ML estimates.

With ML-r2SCAN shifted to the HSE06 gap, we obtain for Y₂Ge₃O₉ (P6₃/m) a threshold energy for direct absorption of 1 per micrometer of 5.9 eV.

With ML-r2SCAN+rVV10 shifted to the HSE06 gap, we obtain for C8H6BrN3O (P-1) a threshold energy for direct absorption of 1 per micrometer of 3.8 eV.

Calculations on YCd3Sb3 (P63/mmc) with ML-r2SCAN+rVV10 shifted to the HSE06 gap yield a threshold energy for direct absorption of 1 per micrometer of 1.1 eV.

Calculations on Cs2BaCuH6 (Fmm2) with ML-r2SCAN shifted to the HSE06 gap yield a threshold energy for direct absorption of 1 per micrometer of 2.5 eV.

With ML-r2SCAN shifted to the HSE06 gap, we obtain for Sr₃(BO₃)As (I222) a threshold energy for direct absorption of 1 per micrometer of 3.0 eV.

With ML-r2SCAN+U shifted to the HSE06 gap, we obtain for TbCu₂SnB₅O₁₂ (P1) a threshold energy for direct absorption of 1 per micrometer of 3.7 eV.

Calculations on Y(ZrO₃)F (P1̄) with ML-r2SCAN shifted to the HSE06 gap yield a threshold energy for direct absorption of 1 per micrometer of 6.3 eV.

With ML-r2SCAN+U shifted to the HSE06 gap, we obtain for Al₂CrSbO₆ (P2₁/c) a threshold energy for direct absorption of 1 per micrometer of 3.4 eV.

Calculations on Rb₃AlSb₂ (Ibam) with ML-r2SCAN+rVV10 shifted to the HSE06 gap yield a threshold energy for direct absorption of 1 per micrometer of 1.5 eV.

Calculations on Na₇Ni₅O₁₂ (C2) with ML-r2SCAN+U shifted to the HSE06 gap yield a threshold energy for direct absorption of 1 per micrometer of 2.2 eV.

With ML-r2SCAN shifted to the HSE06 gap, we obtain for AcAlO₃ (Pnma) a threshold energy for direct absorption of 1 per micrometer of 6.4 eV.

Calculations on La₃WO₆(BO₃) (P6₃) with ML-r2SCAN shifted to the HSE06 gap yield a threshold energy for direct absorption of 1 per micrometer of 5.1 eV.

With ML-r2SCAN shifted to the HSE06 gap, we obtain for Na₂SbPbO₂F₅ (Pnma) a threshold energy for direct absorption of 1 per micrometer of 5.3 eV.

Calculations on Na₂FeCuH₆ (P3̄m1) with ML-r2SCAN shifted to the HSE06 gap yield a threshold energy for direct absorption of 1 per micrometer of 2.5 eV.

Calculations on Zn₄SnO₅ (Pca2₁) with ML-r2SCAN shifted to the HSE06 gap yield a threshold energy for direct absorption of 1 per micrometer of 2.6 eV.

Calculations on Ag₃BiS₃ (R3̄) with ML-r2SCAN+rVV10 shifted to the HSE06 gap yield a threshold energy for direct absorption of 1 per micrometer of 2.0 eV.

With ML-r2SCAN shifted to the HSE06 gap, we obtain for YOF (P4/nmm) a threshold energy for direct absorption of 1 per micrometer of 7.0 eV.

With ML-r2SCAN shifted to the HSE06 gap, we obtain for GdV₃O₉ (P2₁/m) a threshold energy for direct absorption of 1 per micrometer of 4.1 eV.

With ML-r2SCAN shifted to the HSE06 gap, we obtain for RuTeI (P2₁3) a threshold energy for direct absorption of 1 per micrometer of 1.2 eV.

With ML-r2SCAN+U shifted to the HSE06 gap, we obtain for Cs₃Cd₂MnF₉ (P3̄m1) a threshold energy for direct absorption of 1 per micrometer of 5.4 eV.

With ML-r2SCAN+rVV10 shifted to the HSE06 gap, we obtain for Ca₂Al₂Se₅ (P3̄m1) a threshold energy for direct absorption of 1 per micrometer of 2.7 eV.

With ML-r2SCAN shifted to the HSE06 gap, we obtain for PtAu(SeO₄)₂ (C2/m) a threshold energy for direct absorption of 1 per micrometer of 1.7 eV.

Calculations on Sr₃OF₅ (Pmn2₁) with ML-r2SCAN+U shifted to the HSE06 gap yield a threshold energy for direct absorption of 1 per micrometer of 6.0 eV.

Calculations on RbSrTeI (R3m) with ML-r2SCAN+rVV10 shifted to the HSE06 gap yield a threshold energy for direct absorption of 1 per micrometer of 3.6 eV.

With ML-r2SCAN+rVV10 shifted to the HSE06 gap, we obtain for CsRb2Ge2Br7 (C2/m) a threshold energy for direct absorption of 1 per micrometer of 1.7 eV.

Calculations on TlBe₅NH₅Cl₃ (P1̄) with ML-r2SCAN+rVV10 shifted to the HSE06 gap yield a threshold energy for direct absorption of 1 per micrometer of 5.4 eV.

Calculations on AuSeO₃ (P1̄) with ML-r2SCAN+rVV10 shifted to the HSE06 gap yield a threshold energy for direct absorption of 1 per micrometer of 2.3 eV.

With ML-r2SCAN shifted to the HSE06 gap+SOC, we obtain for Ca₆Bi₂PCu (Fm3̄m) a threshold energy for direct absorption of 1 per micrometer of 0.6 eV.

With ML-r2SCAN shifted to the HSE06 gap, we obtain for hexagonal Sm(OH)₃ a threshold energy for direct absorption of 1 per micrometer of 5.6 eV.

Calculations on Rb₂TeI₂Br₄ (I4/m) with ML-r2SCAN+rVV10 shifted to the HSE06 gap yield a threshold energy for direct absorption of 1 per micrometer of 2.6 eV.

Calculations on LiLaYTaO₆ (Pc) with ML-r2SCAN shifted to the HSE06 gap yield a threshold energy for direct absorption of 1 per micrometer of 6.0 eV.

Calculations on Gd₂H₃₂C₂₂S₂O₂₁ (P2₁/c) with ML-r2SCAN+rVV10 shifted to the HSE06 gap yield a threshold energy for direct absorption of 1 per micrometer of 4.3 eV.